crystal; functional; remark; Young's modulus [GPa]
a-Fe₇₀Zn₁₇B₁₃; ML-DFT-r2SCAN; "a learned potential made the glass; the modulus is about 15% above a fully relaxed glass's"; 137
melt-quenched amorphous 94.2SiO₂–5.8Sc₂O₃ (mol%); ML-r²SCAN+rVV10; a learned potential made the glass; 66
melt-quenched amorphous 80.2Ta₂O₅–19.8TiO₂ (mol%); ML-r²SCAN+rVV10; a learned potential made the glass; 94
melt-quenched amorphous As₃₈In₈Se₅₄; ML-r²SCAN+rVV10; a learned potential made the glass; 19.0
melt-quenched amorphous Hf₀.₆₂Ga₀.₂₃Ta₀.₁₅O₀.₈₆N₀.₇₃₃; ML-r²SCAN+rVV10; a learned potential made the glass; 152
melt-quenched amorphous 81.9HfO₂–14.5TeO₂–3.6Al₂O₃ (mol%); ML-r²SCAN+rVV10; a learned potential made the glass; 127
melt-quenched amorphous As₄₇Sb₁₉Te₃₄; ML-r²SCAN+rVV10; a learned potential made the glass; 23.8
melt-quenched amorphous Y₀.₈₈Mg₀.₁₂O₁.₃₁₄N₀.₀₈₄; ML-r²SCAN+rVV10; a learned potential made the glass; 110
amorphous Ge11Te63S26; ML-r²SCAN+rVV10; a learned potential made the glass; 18.5
amorphous Ge41In15Ga44; ML-r²SCAN+rVV10; a learned potential made the glass; 69
melt-quenched amorphous 71.8MgO–17.6B₂O₃–10.6HfO₂ (mol%); ML-r²SCAN+rVV10; a learned potential made the glass; 112
melt-quenched amorphous 70.1SiO₂–19.5Sc₂O₃–10.4In₂O₃ (mol%); ML-r²SCAN+rVV10; a learned potential made the glass; 86